These notes report only estimates from a machine-learned model of what the named methods would give, not calculations or measurements. Some random noise has been added.

The short answer is that the ML-DFT-HSE06 binding energy for neutral defects (energy released on pairing) for the Sn–Ru complex (Sn_Si–Ru_Ge) in zincblende SiGe (F-43m, modeled as an ordered alloy) is -0.27 eV.
Modelling W(110)/WO2(111) with 13.7 atoms of Cr per square nanometre between film and substrate (remark: this method has passed no lab check, and failed one on pairs that react) with ML-r2SCAN+rVV10, one finds that the relaxed work of separation (cost per unit area of detaching the film, with the impurity on the more favourable face) is about 3.6 J/m2.
This section concerns the (Li_i–Te_As) defect complex in CuAu-I ordered In0.5Ga0.5As (P-4m2, chemically ordered alloy), whose binding energy of the complex (neutral pair from neutral constituents, positive = bound) in ML-DFT-HSE06 is 0.7 eV.
For the total binding energy (fully separated minus clustered, neutral charge states throughout) of the dopant-decorated vacancy SiIn2V in diamond-cubic Ge (Fd-3m), ML-DFT-HSE06 yields about 2.1 eV.
Based on ML-DFT-HSE06, the binding energy of the added interstitial for the defect in Si made by adding the Ni interstitial to a vacancy whose nearest neighbours include four Ge (remark: all defects neutral) is estimated at about 2.86 eV.
Our ML-DFT-HSE06 estimate of the binding energy of the complex for neutral pair from neutral constituents (positive if bound) for Bi<sub>La</sub>-Mn<sub>La</sub> in rhombohedral lanthanum aluminate is 0.5 eV.
Turning to Zrᵢ-Nᵢ in zinc telluride (No. 216), the ML-DFT-HSE06 binding energy of the complex (positive = bound) for neutral defects amounts to about 3.4 eV.
Going by ML-DFT-HSE06, the capture energy (drop in energy on adding one neutral interstitial to the neutral cluster) for the defect in diamond cubic elemental silicon made by adding interstitial Mo to a vacancy whose nearest neighbours include three Mg should be 2.2 eV.
The ML-r2SCAN+rVV10 result for the relaxed film-substrate work of separation of a layer of TiN(001) on a substrate of Ni2B(101) with 6.3e14 atoms/cm² of Cl sandwiched between them (remark: this method has passed no lab check, and failed one on pairs that react) is about 1.34 J/m2.
The ML-DFT-HSE06 functional places the binding energy E_b (neutral defects, energy released on pairing) for the (S_i–La_Al) defect complex in zincblende AlAs at 1.2 eV.
Evaluating the binding energy (neutral pair from neutral constituents, > 0 is attractive) for the Fe_i–Pt_i center in rhombohedral AlLaO3 (R-3c, rhombohedral) with ML-DFT-HSE06 gives 0.53 eV.
The ML-DFT-HSE06 capture energy (drop in energy on adding one neutral interstitial to the neutral cluster) for one H atom in an interstitial position bound to a vacancy decorated with four Mg on adjacent substitutional sites in Ge is 2.8 eV.
Applied to Zn on a host lattice site in the interfacial region of Al2O3/Si3Ge(001) (remark: an idealized interface; a learned potential made the glass), ML-DFT-r2SCAN gives the segregation energy (minimum dopant energy over interface sites minus its energy within the semiconductor) as about -0.1 eV.
